Surrogate-model predictions

rutile TiO2, N occupying one O site immediately neighbouring Ge occupying one Ti site by ML-HSE06 (remark: shallow levels aren't counted) => +5/+4 transition level relative to the CBM (downward) 1.84 eV
wurtzite ZnO, Al_Zn-Co_i complex by estimated HSE06 (remark: shallow levels aren't counted) => +3/+2 transition level relative to the CBM (downward) 1.79 eV
InGaZnO4 (space group P2/m), complex of K on the In sublattice and Li on the In sublattice at nearest-neighbour separation, an ordered alloy by surrogate HSE06 (remark: shallow levels aren't counted) => charge transition level (0/-1) below the conduction band minimum 1.84 eV
A-type La2O3, silicon in place of one oxygen atom paired with interstitial beryllium by ML-predicted HSE06 (remark: shallow levels aren't counted) => CBM-referenced depth of ε(+6/+4) 2.93 eV
monoclinic HfO2, complex of W at a Hf site and a K atom at an interstitial site by ML-estimated HSE06 (remark: shallow levels aren't counted) => -2/-3 thermodynamic level below the CBM 0.13 eV
ceria (CeO2), Cl_i-Mn_i complex by ML-predicted HSE06 (remark: shallow levels aren't counted) => transition level below conduction band (+1/0) 0.84 eV
zinc-blende GaP, In on Ga's site next to a vacancy of Ga by ML-predicted HSE06 (remark: shallow levels aren't counted) => 0/-1 thermodynamic level below the CBM 1.72 eV
3C-SiC, first-neighbour pair formed by Sn at a site normally held by C and Te at a site normally held by C by ML-HSE06 (remark: shallow levels aren't counted) => transition level below conduction band (+3/+2) 2.15 eV
bixbyite Sc2O3, F on the O sublattice and the Cd-on-Sc substitution on neighbouring sites by ML-estimated HSE06 (remark: shallow levels aren't counted) => E_C − ε(0/-2) 0.32 eV
alpha-GaN, V_Ga-Cl_i pair by ML-estimated HSE06 (remark: shallow levels aren't counted) => energy of the 0/-1 transition below the conduction band bottom 1.75 eV
fluorite CaF2, Ge on Ca's site next to Na on Ca's site by surrogate HSE06 (remark: shallow levels aren't counted) => CBM-referenced depth of ε(-1/-3) 1.38 eV
bixbyite Y2O3, complex of an interstitial Be atom and Ca at a site normally held by Y at nearest-neighbour separation by surrogate HSE06 (remark: shallow levels aren't counted) => energy of the +1/-1 transition below the conduction band bottom 0.93 eV
zinc-blende ZnSe, Si on Zn's site next to a vacancy of Se by ML-HSE06 (remark: shallow levels aren't counted) => transition level below conduction band (+4/+2) 1.97 eV
diamond-cubic Ge, Pd on Ge's site next to Si on Ge's site by ML-HSE06 (remark: shallow levels aren't counted) => transition level below conduction band (-1/-2) 0.02 eV
α-quartz SiO2, Ga substituting for Si with an interstitial N atom as its nearest neighbour by ML-HSE06 (remark: shallow levels aren't counted) => 0/-1 thermodynamic level below the CBM 3.53 eV
zinc-blende GaAs, complex of substitutional Ge on the Ga sublattice and Mo substituting for Ga by estimated HSE06 (remark: shallow levels aren't counted) => E_C − ε(+2/+1) 0.86 eV
zinc-blende BAs, Sr_B substitutional defect immediately neighbouring the Sr_B substitutional defect by estimated HSE06 (remark: shallow levels aren't counted) => transition level below conduction band (0/-1) 0.71 eV
β-Ga2O3 (space group C2/m), nearest-neighbour configuration of the Se_O substitutional defect and La substituting for Ga by ML-estimated HSE06 (remark: shallow levels aren't counted) => +2/0 transition level relative to the CBM (downward) 2.55 eV
Hf0.5Zr0.5O2 in hafnia's polar orthorhombic form, with Hf and Zr in alternate (001) planes, complex of Mg on the Zr site and a W atom occupying a Hf site by ML-predicted HSE06 (remark: shallow levels aren't counted) => -3/-5 transition level relative to the CBM (downward) 0.31 eV
alpha-Al2O3, first-neighbour pair formed by S substituting for O and Li on the Al sublattice by ML-HSE06 (remark: shallow levels aren't counted) => distance of the 0/-1 level below the conduction band 5.46 eV
diamond, Be_C-Na_i complex by ML-estimated HSE06 (remark: shallow levels aren't counted) => distance of the +1/0 level below the conduction band 4.74 eV
silicon, Ge on Si's site next to Pt on Si's site by ML-HSE06 (remark: shallow levels aren't counted) => +2/+1 level below the conduction band minimum 1.13 eV
monoclinic ZrO2, Zn_Zr-V_Zr complex by surrogate HSE06 (remark: shallow levels aren't counted) => transition level below conduction band (-4/-6) 2.66 eV
CuAu-I ordered InGaAs2 (space group P-4m2), nearest-neighbor pair of a vacant Ga site and Ta at an In site, an ordered alloy by estimated HSE06 (remark: shallow levels aren't counted) => ε(0/-1) measured down from the conduction band edge 0.35 eV